Formula; Space group; Case; Functional; Four phonon percent of heat carrying phonons scattering
MgMnO6Ti2; C2/c, No. 15; at a temperature of 300 K; ML-r2SCAN+U; 5.07
CaBiTiO5; P21/c; at 300 K; ML-r²SCAN; 9.4
GeMg3(CO3)4; R32; at 300 K; ML-r²SCAN; 17.7
As2S7Ta2; Imm2, No. 44; at a temperature of 300 K; ML-r2SCAN+rVV10; 7.0
Ag2CdO4; I4_1/a, No. 88; at a temperature of 300 K; ML-r²SCAN; 8.9
Ga3LaO7Sr; Cm, No. 8; at a temperature of 300 K; ML-r²SCAN; 21.9
F12HfOTi2Tl2; R-3, No. 148; at a temperature of 300 K; ML-r²SCAN; 23.9
CoO8Ta2Zn2; C2/c, No. 15; at a temperature of 300 K; ML-r2SCAN+U; 7.0
K6MnS4; P63mc; at 300 K; ML-r2SCAN+rVV10; 7.5
MoReS4; P-6m2, No. 187; at a temperature of 300 K; ML-r2SCAN+rVV10; 3.13
LaNb2O7Rb; Imma, No. 74; at a temperature of 300 K; ML-r²SCAN; 13.5
Bi6S6Se5Zr; I-42m, No. 121; at a temperature of 300 K; ML-r2SCAN+rVV10; 12.6
chalcopyrite In0.5Ga0.5Sb; -; at a temperature of 300 K; ML-r2SCAN+rVV10; 17.0
Al8As7N; F-43m, No. 216; at a temperature of 300 K; ML-r²SCAN; 8.3
K2NiO2; Cmc2_1, No. 36; at a temperature of 300 K; ML-r2SCAN+U; 16.9
Hf2Ni2GaBi; I-42d; at 300 K; ML-r²SCAN; 2.94
CaCo(SeO4)2; R-3; at 300 K; ML-r2SCAN+U; 20.9
CuO2; C2, No. 5; at a temperature of 300 K; ML-r²SCAN; 9.3
GaO6TiTm2; Pm, No. 6; at a temperature of 300 K; ML-r2SCAN+U; 5.17
CrN3Y; Ama2, No. 40; at a temperature of 300 K; ML-r²SCAN; 7.8
AgCrSnO6; P42nm; at 300 K; ML-r2SCAN+U; 6.0
N4Ti3; Fd-3m, No. 227; at a temperature of 300 K; ML-r²SCAN; 12.1
C6Cs2FeNiP6; Fm-3m, No. 225; at a temperature of 300 K; ML-r²SCAN; 19.8
Ce3Rb3S8Zr; R-3m, No. 166; at a temperature of 300 K; ML-r²SCAN; 7.1
MnO2; C2, No. 5; at a temperature of 300 K; ML-r²SCAN; 2.39
BaZr3O4F6; Fm-3m; at 300 K; ML-r²SCAN; 3.86
Bi3In5Se12; Ia-3d, No. 230; at a temperature of 300 K; ML-r²SCAN; 15.1
IrMn3O8; R-3m, No. 166; at a temperature of 300 K; ML-r2SCAN+U+rVV10; 2.97
Al8As3In4Sb9; P-31m, No. 162; at a temperature of 300 K; ML-r2SCAN+rVV10; 17.7
Br2Co; R-3m, No. 166; at a temperature of 300 K; ML-r2SCAN+U+rVV10; 9.1
CsNbS2; P6_3/mmc, No. 194; at a temperature of 300 K; ML-r²SCAN; 6.5
CaCuO6Se2; C2/c, No. 15; at a temperature of 300 K; ML-r²SCAN; 9.8